Machine-learning estimates, not calculations

According to ML-estimated r²SCAN+rVV10, P-43m Cu3VSe4(100) on Pm-3m PbTiO3(100) has a work of separation per unit area of 1 J/m².